crystal; symmetry; theory; binding energy E_pol of a hole polaron [meV]
In2Na2S6Sn; Cc, No. 9; ML-r2SCAN meta-GGA; 85
BaPt(BO3)2; R-3; ML-r2SCAN meta-GGA; 204